Surrogate-model predictions

According to estimated hybrid DFT (HSE06), B on Si's site next to Na on Si's site in Si2N2O (Cmc21) has an E_bind for Fermi energy at the conduction band edge (positive if bound) of -1.47 eV. At the surrogate hybrid DFT (HSE06) level, Ca on Ga's site next to Sc on Ga's site in beta-Ga2O3 (C2/m) (remark: shallow levels aren't counted) shows a (+/0) charge transition level above the VBM of 0.5 eV. According to ML-predicted hybrid DFT (HSE06), Ca_{Si}–Hᵢ in β-N₄Si₃ (P6₃/m, no. 176) has an E_bind for (Ca_{Si}-Hᵢ)⁺ from Ca_{Si}⁰ + Hᵢ⁺ (positive if bound) of 1.26 eV. At the ML-estimated hybrid DFT (HSE06) level, Mg on Sn's site next to Si on Sn's site in rutile SnO2 (P42/mnm) shows an E_bind for neutral pair from neutral constituents (positive if bound) of 0.93 eV.